Rough figures, taken from calculations and perturbed at random

[approximate HSE06 hybrid DFT] m-HfO₂, complex formed by Zr replacing Hf and C replacing O: E(+/2-) - E_VBM = 3.22 eV